Surrogate-model predictions

formula, functional, remark, ideal work of separation [J/m2]
film of Ti2AlN (0001) on Pt2Si (100), estimated r2SCAN+rVV10, -, 4.78
film of ThS2 (001) on PtS2 (0001), estimated r2SCAN+rVV10, -, 0.45
R-3m PdCoO2(0001) on Fm-3m SnTe(110), estimated r2SCAN+rVV10, this method failed a lab check: work of separation, 2.59
film of SrWO4 (112) on MgTe (10-10), estimated r2SCAN+rVV10, -, 0.9
film of Zr3Al3C5 (0001) on Ti3AlN (110), estimated r2SCAN+rVV10, -, 3.32
Al-terminated 211 MAX-type Ta2AlC (0001)/Au (111) interface, estimated r2SCAN+rVV10, "this method has passed no lab check, and failed one on pairs that react", 3.28
film of CaNb2O4 (011) on SnO2 (110), estimated r2SCAN+rVV10, -, 2.26
F-43m CdS(100) on Fd-3m ZnAl2O4(100), estimated r2SCAN+rVV10, -, 2.11
film of Zr5Te4 (110) on Hf2Te (001), estimated r2SCAN+rVV10, -, 1.52
film of PtS (100) on cubic CdS (110), estimated r2SCAN+rVV10, -, 1.02
film of NbIr (100) on Sr2NI (10-14), estimated r2SCAN+rVV10, this method failed a lab check: work of separation, 1.75
film of NdCd (100) on BaCl2 (001), estimated r2SCAN+rVV10, this method failed a lab check: work of separation, 0.71
P63/mmc V2AlC(0001) on P-6m2 MoC(11-20), estimated r2SCAN+rVV10, -, 5.88
film of FeAl6 (100) on Ti (0001), estimated r2SCAN+rVV10, -, 3.65
P63/mmc Ti2GaN(10-10) on Fd-3m Si(110), estimated r2SCAN+rVV10, this method failed a lab check: work of separation, 1.72
Pm-3m TiTc(110) on Ia-3 Dy2O3(110), estimated r2SCAN+rVV10, this method failed a lab check: work of separation, 1.96